Machine-learning estimates, not calculations

We ran surrogate r2SCAN+rVV10 on LiBr(100) grown on Cs2TeBr6(111) and found that its work of separation is 0.2 J/m².

When K(100) grown on KCuO2(010) is calculated with surrogate r2SCAN+rVV10 (remark: this method failed a lab check: work of separation), the work of separation is 0.7 J/m².

When Pm-3m TiTc(111) on Pnma SnS(100) is calculated with surrogate r2SCAN+rVV10 (remark: this method failed a lab check: work of separation), the work of separation is 2.89 J/m².

We ran surrogate r2SCAN+rVV10 on PtSi(111) covered by Ru(0001) (remark: this method has passed no lab check, and failed one on pairs that react) and found that its work of separation is 3.81 J/m².

When R-3m B6P(10-11) on P21/c As2Se3(010) is calculated with surrogate r2SCAN+rVV10, the work of separation is 2.19 J/m².

We ran surrogate r2SCAN+rVV10 on Ir(100) grown on GaAs(110) (remark: this method failed a lab check: work of separation) and found that its work of separation is 3.61 J/m².

When IrSi(011) grown on BaMoO3(100) is calculated with surrogate r2SCAN+rVV10, the work of separation is 2.13 J/m².

When YZn(100) grown on Mo2B(001) is calculated with surrogate r2SCAN+rVV10, the work of separation is 3.6 J/m².

We ran surrogate r2SCAN+rVV10 on P3121 BaZnO2(01-12) on I-4 ZnAl2Te4(100) and found that its work of separation is 0.51 J/m².

When Nb(100) grown on TaAs(101) is calculated with surrogate r2SCAN+rVV10, the work of separation is 4.09 J/m².

We ran surrogate r2SCAN+rVV10 on LiI(111) grown on hexagonal BN(0001) and found that its work of separation is 0.23 J/m².

We ran surrogate r2SCAN+rVV10 on InOF(100) grown on CuGaSe2(110) and found that its work of separation is 1.04 J/m².